Machine-learned estimates follow: all values approximate what the named method would give, and none is a calculation or measurement. Some random noise has been added.

Modelling rutile-type RuO2(100) coated with Pt(111), with S at a coverage of 1 ML at the boundary (remark: not checked against measurements) with ML-r2SCAN, one finds that the relaxed separation energy per unit area is 0.34 J/m2.
The interfacial work of separation (both surfaces relaxed, impurity retained by the one that binds it more strongly) for an overlayer of Nb(110) on tetragonal zirconia-type HfO2(101) with a sheet density of 1.0e15 N atoms per cm² at the buried interface (remark: not checked against measurements), according to ML-r2SCAN, is 1.2 J/m2.
The table lists the ML-r2SCAN impurity-modified work of separation for Rh(111) deposited over F at 0.80 monolayer coverage on MoN(10-11) (δ-MoN structure) (remark: not checked against measurements) as 0.7 J/m².
Q: What is the ML-r2SCAN interfacial work of separation (both surfaces relaxed, impurity retained by the one that binds it more strongly) for Pd(001) bonded to Y2SiO5(-111) (X2 oxyorthosilicate structure) with O at a dose of 1.2e15 cm^-2 in between (remark: not checked against measurements)? A: 0.40 J/m².
For the Ag(111)/IrO2(110) (rutile structure) boundary decorated with 1.0e15 Si atoms per square centimetre (remark: this method has passed no lab check, and failed one on pairs that react), the relaxed adhesion energy (work per area to split the interface, minimized over which surface keeps the impurity) expected from ML-r2SCAN+rVV10 is 1.6 J/m2.
The value we adopt for the ML-r2SCAN work of separation (relaxed separated slabs minus the joined interface, per unit area, with the impurity on its preferred side) of an interface holding 13.9 atoms of Ti per square nanometre between Sn(100) and Ti-ended Ti5Si3(0001) (Mn5Si3 structure) (remark: not checked against measurements) is 2.6 J/m².
With exchange and correlation described by ML-r2SCAN+rVV10, the relaxed work of separation (impurity left on the energetically preferred surface) for the Pd(111)/corundum-type In2O3(11-20) boundary decorated with 13.1 atoms of B per square nanometre (remark: this method failed a lab check: a work of adhesion's change between two substrates) is 1.8 J/m2.
At the ML-r2SCAN level, the work of separation for a film of Pt(111) on Ni2B(101) (CuAl2 structure) with an amount of F equivalent to 0.43 ML at the interface (remark: not checked against measurements) is 0.5 J/m².
Within the ML-r2SCAN+rVV10 approximation, the relaxed work of separation (cost per unit area of detaching the film, with the impurity on the more favourable face) for the W(110)-on-rock salt-type TiC(001) interface carrying 9.5 N atoms per square nanometre (remark: this method has passed no lab check, and failed one on pairs that react) takes the value 2.0 J/m2.
Note that the ML-r2SCAN relaxed interfacial work of separation for Sn(100) on wurtzite-type GaN(10-10) with 1.0e15 atoms/cm² of P between them (remark: not checked against measurements) is 0.5 J/m².
Checked the ML-r2SCAN+rVV10 relaxed work of separation (impurity left on the energetically preferred surface) for B-ended aluminium diboride-type TaB2(0001) covered first with N impurities at 1.1e15 cm⁻² and then with In(101) (remark: this method has passed no lab check, and failed one on pairs that react) and got about 1.1 J/m2.
The short answer is that the ML-r2SCAN relaxed separation energy per unit area for Al(111) bonded to ZrSi(210) (FeB structure) with 6.4 S atoms per square nanometre in between (remark: not checked against measurements) is about 0.8 J/m².
For Nb(110)/rock salt-type TiN(001) with 3/4 ML of B between film and substrate (remark: this method has passed no lab check, and failed one on pairs that react), ML-r2SCAN+rVV10 gives the work of separation after relaxation as 3.23 J/m².
Evaluating the impurity-modified work of separation for Rh(111) bonded to LiTaO3(10-10) (lithium niobate structure) with 4.3e14 atoms/cm² of Zr in between (remark: not checked against measurements) with ML-r2SCAN gives 2.2 J/m².
We report the ML-r2SCAN+rVV10 impurity-modified work of separation for the Sn(100)/tugarinovite-type MoO2(010) junction incorporating B impurities at 1.1e15 cm⁻² (remark: this method has passed no lab check, and failed one on pairs that react) as about 0.5 J/m².
For a system consisting of the In(101)/TaN(110) (rock salt structure) stack with B at a dose of 6.4e14 cm^-2 between the layers (remark: this method has passed no lab check, and failed one on pairs that react), the ML-r2SCAN+rVV10 work of separation after relaxation is about 1.73 J/m².
The predicted relaxed work of separation (cost per unit area of detaching the film, with the impurity on the more favourable face) for Mg(0001) on ZrC(001) (rock salt structure) with 0.86 ML of C where the two meet (remark: this method has passed no lab check, and failed one on pairs that react), using ML-r2SCAN+rVV10, is 1.3 J/m².
